Rough figures, taken from calculations and perturbed at random.

For InP(110) with an YSb overlayer (remark: this method failed a lab check: a barrier's change between two contacts on one III–V crystal; this method failed a lab check: a barrier's change between two nitrides or other such compounds on Si or Ge), the p-SBH expected from approximate r2SCAN with HSE06 band edges is 2.0 eV.
The approximate r2SCAN+rVV10 with HSE06 band edges p-SBH for a film of AlB2(10-11) on AgLaOS(102) (remark: this method failed a lab check: a barrier's change between two metals on one substrate) is 2.1 eV.
The approximate r2SCAN with HSE06 band edges functional places the p-SBH for AlSb(001) with a Hf2Au overlayer (remark: this method failed its lab check) at 0.83 eV.
The approximate r2SCAN with HSE06 band edges p-SBH for Fe on Ge(111) is 0.0 eV.
For Cd2SeTe(110) with a ZrRh3 overlayer (remark: this method failed its lab check), the p-SBH expected from approximate r2SCAN with HSE06 band edges is 1.53 eV.
If approximate r2SCAN+rVV10 with HSE06 band edges is used for I4/mcm Ta2Si(112) on R-3c Ga2O3(0001) (remark: this method failed a lab check: a barrier's change between two metals on one substrate), the resulting p-SBH is 4.31 eV.
For a system consisting of P4/mmm TiAl(110) on R-3m Ba3Nb2O8(01-12) (remark: this method failed a lab check: a barrier's change between two metals on one substrate), the approximate r2SCAN+rVV10 with HSE06 band edges p-SBH is 4.87 eV.
According to approximate r2SCAN with HSE06 band edges, the p-SBH for a largely disordered AlSr/Al2O3 stack, with 7 O/nm² at the interface (remark: a learned potential made the glass; doubtful) equals about 5.04 eV.
Going by approximate r2SCAN with hybrid band edges, the valence band offset Ev(SiGe) − Ev(AlLuO3) for AlLuO3 on a SiGe substrate (remark: a learned potential made the glass; this method failed its lab check) should be about 2.81 eV.
For Pm-3m TbHg(110) on Pmc21 AlGaN2(100) [wurtzite (11-20)] (remark: this method failed a lab check: a barrier's change between two metals on one substrate; 4f levels left out), approximate r2SCAN+rVV10 with HSE06 band edges gives the p-SBH as 2.02 eV.
Question: For a crystalline Ta3V/Al2O3 stack, with 7 O/nm² at the interface (remark: a learned potential made the glass; doubtful), what is the p-SBH in approximate r2SCAN with HSE06 band edges? Answer: about 4.18 eV.
According to approximate r2SCAN+rVV10 with HSE06 band edges, the p-SBH for Fm-3m Pb(110) on Ia-3 Y2O3(110) (remark: this method failed a lab check: a barrier's change between two metals on one substrate) equals 3.83 eV.
For reference, the approximate r2SCAN with HSE06 band edges p-SBH for AlGaN2(10-10) with an YC2 overlayer (remark: this method failed its lab check) is about 3.05 eV.
Based on approximate r2SCAN with HSE06 band edges, the p-SBH for c-BN(110) with a Mg3La overlayer (remark: this method failed its lab check) is estimated at 3.48 eV.
Density functional theory with approximate r2SCAN with HSE06 band edges puts the p-SBH for GaAs(110) with a K overlayer (remark: this method failed a lab check: a barrier's change between two contacts on one III–V crystal; this method failed a lab check: a barrier's change between two nitrides or other such compounds on Si or Ge) at 0.97 eV.
Based on approximate r2SCAN with HSE06 band edges, the p-SBH for β-Ga2O3(001) with a ZrGa2 overlayer (remark: this method failed its lab check) is estimated at about 4.33 eV.
The table lists the approximate r2SCAN with HSE06 band edges p-SBH for ZnTe(110) with a Zn overlayer (remark: this method failed a lab check: a barrier's change between two contacts on one III–V crystal; this method failed a lab check: a barrier's change between two nitrides or other such compounds on Si or Ge) as about 0.72 eV.
